# Values estimated by a neural network for known or invented materials

According to ML-r2SCAN+rVV10, Sr4Al12Fe4Te21S7 (R-3) has a predicted band gap of 0.71 eV.
At the ML-HSE06 level, Ca on C's site in CaC2 (Cmcm) (remark: further charges may be stable) shows a (0/-) level relative to the valence band maximum of 1.69 eV.